Surrogate-model predictions

{"formula": "Fe2P-type Pd2Si (11-21)/tetragonal MoO2 (101) stack", "xc": "ML-predicted r2SCAN+rVV10", "ideal work of separation [J/m^2]": 2.1}